Learned estimates of DFT results for known or invented materials (not calculations).

ML-r2SCAN meta-GGA gives Zr3Sc6Pa3Sb4Rh2 (space group P-6m2) a heat of formation of -0.74 eV/atom. ML-r2SCAN meta-GGA predicts that NaLuF4 (space group #11) has a heat of formation of -3.89 eV/atom. ML-r2SCAN meta-GGA predicts that FeCo5Ge2 (space group #227) has a heat of formation of -0.10 eV/atom. ML-r2SCAN meta-GGA predicts that BaBeAsH (space group P3m1) has a heat of formation of -0.81 eV/atom. ML-r2SCAN meta-GGA gives AlNiAg6 (space group R-3m) a heat of formation of 0.03 eV/atom. ML-rev-vdW-DF2 gives La4P3Se (space group #65) a heat of formation of -1.84 eV/atom. ML-r2SCAN meta-GGA gives Li3AlIn7O13 (space group #156) a heat of formation of -1.98 eV/atom. ML-r2SCAN meta-GGA gives Zn3Fe2ZrPo8 (space group P-4) a heat of formation of -0.19 eV/atom. ML-r2SCAN+U gives La3Mo4O12 (space group #1) a heat of formation of -2.78 eV/atom. ML-r2SCAN meta-GGA predicts that PbGe4O9 (space group C2) has a heat of formation of -1.75 eV/atom. ML-DFT (PBEsol) gives Ta3S4 (space group #176) a heat of formation of -1.09 eV/atom. ML-r2SCAN+rVV10 gives CdAl2SiN4 (space group Pc) a heat of formation of -1.24 eV/atom.